Estimated by a model fitted to DFT

When the 0 state of interstitial Pd in Ga2O3 (β-phase) is calculated with ML-estimated HSE06, the energy barrier for diffusion (excluding formation) is 0.33 eV.

We ran ML-HSE06 on interstitial cobalt diffusion in TiO2 (P42/mnm) (rutile, charge +1) and found that its diffusion barrier is 0.73 eV.

We ran ML-estimated HSE06 on C-site Hf with an adjacent C vacancy with charge +1 in 3C-SiC and found that its migration barrier is 6.11 eV.

When the interstitial Sn atom, q = +2 in tetragonal ZrO2 is calculated with ML-r2SCAN, the migration barrier is 1.76 eV.